Zr2Si2TeS (P4mm, tetragonal) was studied in ML-r²SCAN, where its elastic modulus (E) equals 127 GPa.

Within ML-r²SCAN, CsCoCuBPd14S3 (Amm2, orthorhombic) is found to have an elastic modulus (E) of 73 GPa.